Estimated by a model fitted to DFT

Within ML-r2SCAN+rVV10, Fm-3m TiN(100) on P4/mmm MnPt(001) is found to have a work of separation of 2.3 J m-2.